Estimated by a model fitted to DFT

[ML-estimated r2SCAN+rVV10] film of hexagonal tungsten disulfide (0001) on tetragonal barium titanate (100): separation work = 0.57 J m⁻²
[ML-estimated r2SCAN+rVV10] film of hexagonal NdGa2(10-12) on cubic ThRh3(110): separation work = 4.14 J m⁻²
[ML-estimated r2SCAN+rVV10] film of cubic YAg(110) on tungsten(100) (Pm-3n): separation work = 3.52 J m⁻²
[ML-estimated r2SCAN+rVV10] film of rhombohedral bismuth(01-12) on cubic ZrRh3(111): separation work = 2.66 J m⁻²
[ML-estimated r2SCAN+rVV10] Fd-3m Si(111) on R-3m Bi2GeTe4(0001): separation work = 0.92 J m⁻²
[ML-estimated r2SCAN+rVV10] film of tetragonal BaNb4O6(001) on orthorhombic copper monotelluride (001): separation work = 0.86 J m⁻²
[ML-estimated r2SCAN+rVV10] lanthanum(111) coating on diniobium carbide (0001) (remark: this method has passed no lab check, and failed one on pairs that react): ideal work of separation (W_sep) = 3 J m⁻²
[ML-estimated r2SCAN+rVV10] film of cubic copper(110) on orthorhombic dicobalt silicide (001): separation work = 4.35 J m⁻²
[ML-estimated r2SCAN+rVV10] film of cubic LaCd(100) on tetragonal AlInP2(001) [zincblende (100)] (remark: this method failed a lab check: work of separation): separation work = 2.38 J m⁻²
[ML-estimated r2SCAN+rVV10] film of cubic TmAu(110) on cubic scandium monoselenide (100): separation work = 1.32 J m⁻²
[ML-estimated r2SCAN+rVV10] film of cubic AuZn(110) on hexagonal LiPd(10-11): separation work = 2.34 J m⁻²
[ML-estimated r2SCAN+rVV10] Pm-3m LaMg(100) on R-3m NaHoS2(10-14) (remark: this method failed a lab check: work of separation): separation work = 1.38 J m⁻²